{"formula": "Ba2InSbO", "sg": "P21/m", "case": "H_O", "xc": "ML-HSE06 hybrid DFT", "remark": "further charges may be stable", "(0/+1) thermodynamic transition level above the valence band edge [eV]": 0.62}
{"formula": "MgZn2O3", "sg": "Imm2", "case": "Al on Zn's site", "xc": "ML-DD-RSH-CAM", "remark": "further charges may be stable", "(0/+1) thermodynamic transition level above the valence band edge [eV]": 4.87}
{"formula": "La2ScRhO6", "sg": "P21/c", "case": "Sc on Rh's site", "xc": "ML-DD-RSH-CAM", "remark": "further charges may be stable", "(0/+1) thermodynamic transition level above the valence band edge [eV]": 0.49}
{"formula": "UB6O12", "sg": "Pc", "case": "O_i", "xc": "ML-DD-RSH-CAM", "remark": "further charges may be stable", "(0/+1) thermodynamic transition level above the valence band edge [eV]": 2.80}
{"formula": "CaMg2As2", "sg": "P-3m1", "case": "Y_Ca", "xc": "ML-r2SCAN with HSE06 band edges", "remark": "further charges may be stable", "(0/+1) thermodynamic transition level above the valence band edge [eV]": 1.85}
{"formula": "zinc metatitanate (ZnTiO3)", "sg": "R-3", "case": "Cl_O", "xc": "ML-HSE06 hybrid DFT", "remark": "further charges may be stable", "(0/+1) thermodynamic transition level above the valence band edge [eV]": 3.87}
{"formula": "PbTi2O6", "sg": "C2/m", "case": "H_i", "xc": "ML-HSE06 hybrid DFT", "remark": "further charges may be stable", "(0/+1) thermodynamic transition level above the valence band edge [eV]": 2.20}
{"formula": "LaBO3", "sg": "P21/m", "case": "Zr on La's site", "xc": "ML-r2SCAN with HSE06 band edges", "remark": "further charges may be stable", "(0/+1) thermodynamic transition level above the valence band edge [eV]": 4.87}
{"formula": "Li2PtS2", "sg": "Immm", "case": "V_S", "xc": "ML-HSE06 hybrid DFT", "remark": "further charges may be stable", "(0/+1) thermodynamic transition level above the valence band edge [eV]": 0.42}
{"formula": "cubic spinel AgIn₅S₈", "sg": "F-43m", "case": "Pr-on-Ag substitution", "xc": "ML-r2SCAN with HSE06 band edges", "remark": "further charges may be stable; 4f levels left out", "(0/+1) thermodynamic transition level above the valence band edge [eV]": 0.92}
{"formula": "lanthanum oxysulphide (La2O2S)", "sg": "I4/mmm", "case": "S_i", "xc": "ML-DD-RSH-CAM", "remark": "further charges may be stable", "(0/+1) thermodynamic transition level above the valence band edge [eV]": 1.02}
{"formula": "CaMgCdAs2", "sg": "P-3m1", "case": "V_As", "xc": "ML-r2SCAN with HSE06 band edges", "remark": "further charges may be stable", "(0/+1) thermodynamic transition level above the valence band edge [eV]": 1.11}
{"formula": "monoclinic dibarium titanate", "case": "La_Ba", "xc": "ML-r2SCAN with HSE06 band edges", "remark": "further charges may be stable", "(0/+1) thermodynamic transition level above the valence band edge [eV]": 4.74}
{"formula": "Zn3InAlN4", "sg": "Pbca", "case": "In on Al's site", "xc": "ML-DD-RSH-CAM", "remark": "further charges may be stable", "(0/+1) thermodynamic transition level above the valence band edge [eV]": 0.19}
{"formula": "calcium metaantimonate (CaSb2O6)", "sg": "P-31m", "case": "Y_Ca", "xc": "ML-HSE06 hybrid DFT", "remark": "further charges may be stable", "(0/+1) thermodynamic transition level above the valence band edge [eV]": 4.70}
{"formula": "Sr2CaO3", "sg": "P-3m1", "case": "F on O's site", "xc": "ML-r2SCAN with HSE06 band edges", "remark": "further charges may be stable", "(0/+1) thermodynamic transition level above the valence band edge [eV]": 4.88}
{"formula": "ordered Mg0.5Zn0.5O", "sg": "Pmc21", "case": "F_O", "xc": "ML-r2SCAN with HSE06 band edges", "remark": "further charges may be stable", "(0/+1) thermodynamic transition level above the valence band edge [eV]": 3.79}
{"formula": "aluminium arsenide (AlAs)", "sg": "F-43m", "case": "Al_As", "xc": "ML-HSE06 hybrid DFT", "remark": "further charges may be stable", "(0/+1) thermodynamic transition level above the valence band edge [eV]": 0.70}
{"formula": "MgHgSn2As4", "sg": "I-4", "case": "interstitial H", "xc": "ML-HSE06 hybrid DFT", "remark": "further charges may be stable", "(0/+1) thermodynamic transition level above the valence band edge [eV]": 0.45}
{"formula": "CdAlSbSe", "sg": "R3m", "case": "Y_Cd", "xc": "ML-HSE06 hybrid DFT", "remark": "further charges may be stable", "(0/+1) thermodynamic transition level above the valence band edge [eV]": 1.33}
{"formula": "strontium tin oxide (SrSnO3)", "sg": "Pnma", "case": "N_O", "xc": "ML-HSE06 hybrid DFT", "remark": "further charges may be stable", "(0/+1) thermodynamic transition level above the valence band edge [eV]": 1.35}
{"formula": "zinc tin diarsenide (ZnSnAs2)", "sg": "I-42d", "case": "As_Sn", "xc": "ML-HSE06 hybrid DFT", "remark": "further charges may be stable", "(0/+1) thermodynamic transition level above the valence band edge [eV]": 0.68}
{"formula": "Ca3In2O6", "sg": "I4/mmm", "case": "P_O", "xc": "ML-HSE06 hybrid DFT", "remark": "further charges may be stable", "(0/+1) thermodynamic transition level above the valence band edge [eV]": 1.77}
{"formula": "Li3LaSb2", "sg": "P-3m1", "case": "Mg_Li", "xc": "ML-r2SCAN with HSE06 band edges", "remark": "further charges may be stable", "(0/+1) thermodynamic transition level above the valence band edge [eV]": 0.24}